Estimates from a network trained on simulations for possibly hypothetical materials (not simulated directly)

ML-DD-RSH-CAM run on CdO5Se2 in No. 14, Co_Cd defect (remark: further charges may be stable) finished: charge-state transition level (0/+1) under the CBM = 4.10 eV
ML-HSE06 hybrid DFT run on PtSbSi in No. 61, Te_Sb defect (remark: further charges may be stable) finished: charge-state transition level (0/+1) under the CBM = 0.00 eV
ML-HSE06 hybrid DFT run on CaO5Si2 in No. 14, Si_Ca defect (remark: further charges may be stable) finished: charge-state transition level (0/+1) under the CBM = 2.97 eV
ML-r²SCAN+rVV10 with HSE06 band edges run on ordered Cd0.5Zn0.5SiAs2 in No. 121, Fe_Zn defect (remark: further charges may be stable) finished: charge-state transition level (0/+1) under the CBM = 0.97 eV
ML-r²SCAN+rVV10 with HSE06 band edges run on MgCd2ZnSe4 in I-4, Mn on Zn's site (remark: further charges may be stable) finished: charge-state transition level (0/+1) under the CBM = 2.21 eV
ML-r²SCAN with HSE06 band edges run on silver gallate (AgGaO2) in No. 166, La_Ag defect (remark: further charges may be stable) finished: charge-state transition level (0/+1) under the CBM = 0.06 eV
ML-r²SCAN+rVV10 with HSE06 band edges run on ordered Cd0.75Zn0.25Te in No. 121, Te_Cd defect (remark: further charges may be stable) finished: charge-state transition level (0/+1) under the CBM = 1.28 eV
ML-r²SCAN with HSE06 band edges run on ordered Mg0.75Cd0.25S in No. 215, Cd_Mg defect (remark: further charges may be stable) finished: charge-state transition level (0/+1) under the CBM = 3.65 eV
ML-r²SCAN with HSE06 band edges run on ordered In0.5Ga0.5N in No. 122, P_N defect (remark: further charges may be stable) finished: charge-state transition level (0/+1) under the CBM = 1.06 eV
ML-HSE06 hybrid DFT run on α-hafnium tungstate, Br_O defect (remark: further charges may be stable) finished: charge-state transition level (0/+1) under the CBM = 1.49 eV
ML-HSE06 hybrid DFT run on ordered Hg0.5Cd0.5O in No. 166, Er_Hg defect (remark: further charges may be stable; 4f levels left out) finished: charge-state transition level (0/+1) under the CBM = 0.09 eV
ML-DD-RSH-CAM run on YAM (yttrium aluminium monoclinic), Zr_Y defect (remark: further charges may be stable) finished: charge-state transition level (0/+1) under the CBM = 1.19 eV
ML-DD-RSH-CAM run on barium indium niobate (Ba2InNbO6) in No. 14, V_O defect (remark: further charges may be stable) finished: charge-state transition level (0/+1) under the CBM = 2.45 eV
ML-HSE06 hybrid DFT run on zinc silicon diarsenide (ZnSiAs2) in No. 122, Al_Zn defect (remark: further charges may be stable) finished: charge-state transition level (0/+1) under the CBM = 0.02 eV
ML-r²SCAN+rVV10 with HSE06 band edges run on CaHfS3 in Pnma, V on Hf's site (remark: further charges may be stable) finished: charge-state transition level (0/+1) under the CBM = 1.82 eV
ML-r²SCAN+rVV10 with HSE06 band edges run on lead monosulfide (PbS) in No. 225, Bi_Pb defect (remark: further charges may be stable) finished: charge-state transition level (0/+1) under the CBM = 0.00 eV
ML-HSE06 hybrid DFT run on CuO2Y in No. 194, Br_O defect (remark: further charges may be stable) finished: charge-state transition level (0/+1) under the CBM = 1.38 eV
ML-r²SCAN with HSE06 band edges run on ZnInGaO4 in R3m, N on O's site (remark: further charges may be stable) finished: charge-state transition level (0/+1) under the CBM = 2.65 eV
ML-HSE06 hybrid DFT run on La2SrTe4 in No. 63, H_i defect (remark: further charges may be stable) finished: charge-state transition level (0/+1) under the CBM = 0.18 eV
ML-HSE06 hybrid DFT run on Ga2KO6Ta in No. 31, O_i defect (remark: further charges may be stable) finished: charge-state transition level (0/+1) under the CBM = 3.71 eV
ML-HSE06 hybrid DFT run on BePt4S5 in No. 119, Te_S defect (remark: further charges may be stable) finished: charge-state transition level (0/+1) under the CBM = 1.69 eV
ML-r²SCAN with HSE06 band edges run on Nb3O6Ti in No. 148, Cl_O defect (remark: further charges may be stable) finished: charge-state transition level (0/+1) under the CBM = 0.34 eV
ML-HSE06 hybrid DFT run on SbBSeS3 in P212121, Te on Sb's site (remark: further charges may be stable) finished: charge-state transition level (0/+1) under the CBM = 1.03 eV
ML-r²SCAN+rVV10 with HSE06 band edges run on Ag2S2Se2SnZn in No. 2, V_Sn defect (remark: further charges may be stable) finished: charge-state transition level (0/+1) under the CBM = 0.53 eV